A fitted model's guesses for materials that may not exist:

With ML-r2SCAN, we obtain for CaLaInW2 (P-1) an intraband plasma frequency of 2.21 eV.